Output of a DFT surrogate for known or invented materials (not calculations).

We ran ML-r²SCAN+rVV10 and r²SCAN on CaMgAl3Si2P7 (No. 4) and found that its position of the strongest infrared absorption band is 473 cm⁻¹.
We ran ML-r²SCAN and HSE06 on Ho2Cu(SO4)2(SeO3)2 (No. 2) and found that its position of the strongest infrared absorption band is 1133 cm⁻¹.
When K2SnP2 (No. 72) is calculated with ML-r²SCAN+rVV10 and r²SCAN, the position of the strongest infrared absorption band is 265 cm⁻¹.
When HgAsMg (R3m) is calculated with ML-r²SCAN+rVV10 and r²SCAN, the position of the strongest infrared absorption band is 255 cm⁻¹.